O3N2 (R-3m), (01-15) surface by ML-r2SCAN => specific surface energy 0.03 J/m2
(001)-oriented Ta5Nb5Si10As4P6 surface (P4mm, #99) by ML-r2SCAN => specific surface energy 0.98 J/m2